A fitted model's guesses for real and hypothetical materials (not simulated directly)

LaAl0.5Sc0.5O3/K0.5Na0.5TaO3 heterostructure, strained to Y0.5Bi0.5ScO3 (001) by an ML model of a dielectric-dependent hybrid + spin-orbit coupling (remark: this method failed a lab check) → band offset VBM(LaAl0.5Sc0.5O3) − VBM(K0.5Na0.5TaO3) 0.02 eV
BaLa2Sc2O7 (P42/mnm), interstitial H, in the growth that favours it most by ML-r²SCAN with HSE06 band edges (remark: further charges may be stable) → defect formation enthalpy with the Fermi energy at midgap 0.90 eV